LiMg2SnRhAu (space group Fmm2)
functional: ML-r2SCAN
estimated band gap: 0.00 eV

P2/c InNbO4(010) on Fd-3m Si(110)
functional: ML-r2SCAN+rVV10 with HSE06 band edges
valence offset (film less substrate): -3.43 eV

Pnma SrNbO3(100) on R-3m NaRhO2(0001)
functional: ML-r2SCAN+rVV10 with HSE06 band edges
remark: this method failed a lab check
electron barrier: 1.43 eV

1L WSi2N4/NiAl(110)
functional: ML-r2SCAN+rVV10
unrelaxed work of separation: 0.34 J/m²